Estimated by a model fitted to DFT

{"compound": "gallium monophosphide (GaP)", "system": "Sb–Cu defect pair (Sb_Ga–Cu_i)", "method": "ML-HSE06", "complex binding energy (energy cost of separating the pair) for neutral pair from neutral constituents [eV]": 0.46}
{"compound": "zinc monoxide (ZnO)", "system": "S–Se defect pair (S_O–Se_O)", "method": "surrogate HSE06", "complex binding energy (energy cost of separating the pair) for neutral pair from neutral constituents [eV]": -0.03}
{"compound": "zircon (ZrSiO4)", "system": "Be–C defect pair (Be_Si–C_O)", "method": "ML-predicted HSE06", "complex binding energy (energy cost of separating the pair) for Be_Si^- + C_O^6+ ⇌ (Be_Si–C_O)^5+ [eV]": 4.59}
{"compound": "alpha-quartz silicon(IV) oxide", "system": "Sn–Te defect pair (Sn_Si–Te_O)", "method": "ML-predicted HSE06", "complex binding energy (energy cost of separating the pair) for Sn_Si^0 + Te_O^+ ⇌ (Sn_Si–Te_O)^+ [eV]": 0.98}
{"compound": "3C-carborundum", "space_group": "F-43m", "system": "Be–Sn defect pair (Be_Si–Sn_C)", "method": "surrogate HSE06", "complex binding energy (energy cost of separating the pair) for Be_Si^0 + Sn_C^2+ ⇌ (Be_Si–Sn_C)^2+ [eV]": 3.23}
{"compound": "indium gallium zinc oxide (InGaZnO4)", "space_group": "P2/m", "system": "Na–Ti defect pair (Na_Zn–Ti_In), chemically ordered alloy", "method": "ML-HSE06", "complex binding energy (energy cost of separating the pair) for Na_Zn^0 + Ti_In^+ ⇌ (Na_Zn–Ti_In)^+ [eV]": 0.23}
{"compound": "rutile (titanium(IV) oxide)", "system": "Zr–vacancy defect pair (Zr_Ti–Vac_O)", "method": "surrogate HSE06", "complex binding energy (energy cost of separating the pair) for Zr_Ti^0 + Vac_O^2+ ⇌ (Zr_Ti–Vac_O)^2+ [eV]": -0.15}
{"compound": "germanium (Ge)", "system": "Al–Be defect pair (Al_Ge–Be_i)", "method": "ML-predicted HSE06", "complex binding energy (energy cost of separating the pair) for Al_Ge^- + Be_i^0 ⇌ (Al_Ge–Be_i)^- [eV]": 0.32}